Properties predicted by machine learning for real and hypothetical materials (not simulated directly).

When the (001) surface of Ba2HfO4 (space group I4/mmm) is calculated with an ML model of the study of adsorption in HSE06+D4 (starting from r2SCAN's structures), the F adsorption energy (HSE06+D4) is 0.81 eV.
We ran ML-DFT (r2SCAN) on glassy Co$_{66}$Ta$_{5}$B$_{29}$ (remark: a learned potential made the glass) and found that its mass density (ρ) is 8.95 g/cc.
When Si(111) with a V$_{3}$Rh overlayer, with Hf segregation is calculated with ML-r2SCAN with HSE06 band edges (remark: this method failed a lab check), the Schottky barrier height for electrons is 0.42 eV.
When the (20-1) surface of Ca2AuTaO6 (space group P21/m) is calculated with ML-DFT (r2SCAN), the ionization potential (IP) is 6.09 eV.
When a V$_{Cu}^{×}$ center in HoRhCu (space group P4/nmm, #129) (Cu-rich) is calculated with ML-DFT (r2SCAN), the formation enthalpy is 0.71 eV.
We ran ML-PBEsol+U on La$_{9}$Mn$_{3}$In$_{4}$Ir$_{4}$S$_{22}$ (space group P$\bar{6}$, #174) and found that its low-frequency dielectric constant is 25.4.
We ran ML-DFT (r2SCAN) on AlAs(001) with a Nb overlayer and found that its interfacial energy is 0.53 J m⁻².
We ran ML-DFT (r2SCAN) on Ni$_{4}$Pd$_{5}$Yb (space group P4/mmm, #123) and found that its formation energy per atom is -0.19 eV per atom.
We ran ML-hybrid DFT (HSE06) on C on Sb's site in GaAlSb2 (space group P-4m2) (remark: further charges may be stable) and found that its (0/-1) level relative to the valence band maximum is 0.02 eV.
We ran ML-r2SCAN with hybrid band edges on the a-Tm$_{0.8}$Nb$_{0.2}$O$_{1.7}$–MoSe$_{2}$ monolayer interface (remark: a learned potential made the glass; this method failed a lab check; 4f levels left out) and found that its E$_{c}$(insulator) - E$_{c}$(semiconductor) is 2.20 eV.
We ran ML-r2SCAN+rVV10 with HSE06 band edges on the KZnF$_{3}$(110)/FeGa$_{3}$(101) heterointerface and found that its E$_{v}$(film) - E$_{v}$(substrate) is -4.20 eV.
When K(110) on LaScO3(010) (orthorhombic perovskite structure) is calculated with ML-r2SCAN+rVV10 with HSE06 band edges, the Schottky barrier height for electrons is 1.96 eV.
We ran ML-HSE06 + SOC on GaAs0.6875P0.3125/In0.5Ga0.5P on GaAs(001) (remark: this method failed a lab check) and found that its E$_{c}$(second layer) - E$_{c}$(first layer) is 0.00 eV.
When RaWO$_{4}$ (space group I4$_{1}$/a, #88) is calculated with ML-DFT (r2SCAN), the effective mass of holes is 5.0 m_e.
When the (110) surface of HfZr2Pt4Sb4 (space group I-42m) (from the bulk band edges) is calculated with ML-DFT (r2SCAN), the ionization potential (IP) is 4.66 eV.
When ZnTiO$_{3}$(10$\bar{1}$4) with a VTc(111) overlayer is calculated with ML-r2SCAN+rVV10 with HSE06 band edges (remark: this method failed a lab check), the Schottky barrier height for electrons is 0.98 eV.
When Cmcm Zr3AlN(001) on Fm-3m Na2Se(111) is calculated with ML-r2SCAN+rVV10 (remark: this method failed a lab check), the W$_{sep}$ is 0.69 J m⁻².
When the (131) facet of K$_{2}$HfF$_{6}$ (potassium hexafluorohafnate) (space group C2/c, #15) (from the bulk band edges) is calculated with ML-DFT (r2SCAN), the ionization potential (IP) is 8.67 eV.
When Sc$_{2}$Zr$_{3}$S$_{9}$ (space group P3$_{1}$, #144) is calculated with ML-r2SCAN+rVV10, the estimated band gap is 1.43 eV.
When YAgThTe4 (space group P31m) is calculated with ML-DFT (r2SCAN), the K$_{0}$ is 21.6 GPa.
We ran ML-DD-RSH-CAM on a V$_{Ni}$ center in Ca$_{9}$Ni$_{2}$Fe$_{4}$O$_{14}$ (space group C2/m, #12) (remark: further charges may be stable) and found that its (0/-1) level relative to the valence band maximum is 1.66 eV.
We ran ML-DFT (r2SCAN) on InP(110) with a Ti$_{3}$Cu$_{4}$ overlayer and found that its interfacial energy is -0.64 J m⁻².
We ran ML-r2SCAN+rVV10 on the (11-2) surface of Ra2SiTe4 (space group P21/m) and found that its ionization potential (IP) is 4.36 eV.
We ran ML-DFT-PBEsol on a (130)-oriented Ag$_{2}$Rh$_{2}$Cu surface (space group Cmce, #64) and found that its workfunction is 4.79 eV.